Crystal, Symmetry, System, Method, Remark, Result
amorphous Si20Ge14S35Se31, -, -, ML-r²SCAN, a learned potential made the glass, static dielectric constant 6.06
LaAlxSc1−xO3 (x = 0.5)/CaZrO3 heterojunction on Ba0.5Pb0.5ZrO3(001), -, -, an ML model of a dielectric-dependent hybrid + SOC, this method failed a lab check, hole barrier from the first layer into the second 0.48 eV
manganese (Mn), "P4_132, #213", dilute Sb solute, ML-r²SCAN, -, heat of solution from its element -0.15 eV
In2SiS3, P-1, -, ML-r2SCAN+rVV10, -, hole mass 0.57 m_e